Surrogate-model predictions (not calculations):

We ran ML-HSE06 + SOC on Al0.8125Ga0.1875As0.0625Sb0.9375/InAs on InAs(001) (remark: this method failed a lab check) and found that its hole barrier from the first layer into the second is 0.26 eV.
When GaN/In0.3125Al0.25Ga0.4375N grown on GaN(10−10) is calculated with ML-HSE06 + SOC (remark: this method failed a lab check), the hole barrier from the first layer into the second is -0.11 eV.
When In0.3125Al0.4375Ga0.25N/ZnO grown on In0.3125Al0.6875N(0001) is calculated with ML-HSE06 + SOC (remark: this method failed a lab check), the hole barrier from the first layer into the second is -0.01 eV.
We ran ML-HSE06 + SOC on In0.5Ga0.5Sb/GaAs0.0625P0.9375 grown on InP(001) (remark: this method failed a lab check) and found that its hole barrier from the first layer into the second is 1.02 eV.